Task: estimate the ML-r2SCAN result for AlHf₂Ge [Pmma, No. 51].
Answer: formation energy from the elements -0.52 eV atom⁻¹

Task: estimate the ML-r2SCAN result for the (100) Nb₉Cs₄O₁₆ surface [Fmm2, No. 42].
Answer: specific surface energy 0.13 J m⁻²

Task: estimate the ML-r2SCAN+rVV10 with HSE06 band edges result for a tetragonal Bi₂OS₂(001)/orthorhombic CdP₂(100) junction.
Answer: VBO (Bi₂OS₂ − CdP₂) -0.58 eV

Task: estimate the ML-r2SCAN result for Hf₉Ta₇ [Pm3̄m, No. 221].
Answer: bare plasma frequency ω_pl 5.58 eV

Task: estimate the ML model of a dielectric-dependent hybrid + SOC result for the SrSn₀.₅Ti₀.₅O₃/AgNbO₃ heterojunction, coherently strained to (001)-oriented BaTi₀.₇₅Ge₀.₂₅O₃ (remark: this method failed a lab check).
Answer: VBO (SrSn₀.₅Ti₀.₅O₃ − AgNbO₃) -1.12 eV

Task: estimate the ML-r2SCAN+rVV10 result for R-3m Sb2Te3(0001) on P312 SrGeTeSe6(11-22) (remark: this method failed a lab check).
Answer: W_sep 0.27 J m⁻²

Task: estimate the ML-r2SCAN+rVV10 with HSE06 band edges result for the SnO(001)–Fe(110) interface.
Answer: n-type Schottky barrier height -0.24 eV

Q: What does ML-r2SCAN give for the (100) Au₂CuPt₈ surface [I4mm, No. 107]?
A: The specific surface energy is 1.71 J m⁻².

Q: What does ML-r2SCAN give for Sc₂CdO₄ [Fd3̄m, No. 227]?
A: The r2SCAN electronic dielectric constant is 4.21.

Task: estimate the ML-r2SCAN result for RhCo₂Ge₄ [I4/mmm, No. 139].
Answer: bulk modulus B_0 151 GPa

Q: What does ML-r2SCAN+rVV10 give for SrSi3HgSe3S4 [Ama2]?
A: The hole eff. mass is 1.59 m_0.

Task: estimate the ML-r2SCAN result for Ga₆Rh₄Sr [P3m1, No. 156].
Answer: bare plasma frequency ω_pl 4.00 eV